Neural-network predictions for known or invented materials (not first-principles results)

compound, space group, functional, result
La2CuPt4Sn3, P-4m2, ML-DFT-r2SCAN, volume-normalized absorption cross section of a small nanosphere in water (400–700 nm) 20.6 μm²/μm³
Rb2Sr6In5HO, "I4/mcm, no. 140", ML-r2SCAN+rVV10, longitudinal elastic wave velocity (vl) 3.32 km s⁻¹